| compound | space group | case | functional | remark | result |
|---|---|---|---|---|---|
| amorphous Ti86Se14 oxide | - | - | ML-r²SCAN with HSE06's shift | a learned potential made the glass; this method failed a lab check | estimated E_Tauc 3.92 eV |
| BaGeN2 | R-3c | (01-12) face, from the bulk band edges | ML-hybrid DFT (HSE06) | - | ionization potential 3.40 eV |
| La-Cu-Sn compound La2CuSn3 | Cm | (110) face | ML-DFT (r2SCAN) | - | E_vac − EF 3.62 eV |
| AlTeI | Pnma | Cr on Al's site | an ML model of the study of a defect (r²SCAN+rVV10, against HSE06's band edges, with one trapped carrier's self-interaction removed) | further charges may be stable | ΔHf of the defect at EF = E_VBM + Eg/2 in its most favorable growth limit 1.19 eV |